# Properties predicted by machine learning for real and hypothetical materials

When a-Nb–Si–La–O (21.3 at.% Nb, 5.2 at.% Si, 4 at.% La and 69.6 at.% O) is calculated with ML-r²SCAN (remark: a learned potential made the glass), the static dielectric constant is 18.5.
When the CaHfO₃–BaSnₓTi₁₋ₓO₃ (x = 0.25) heterointerface, pseudomorphic on SrTiO₃(001) is calculated with an ML model of a dielectric-dependent hybrid + spin-orbit coupling (remark: this method failed a lab check), the hole barrier from the first layer into the second is -0.37 eV.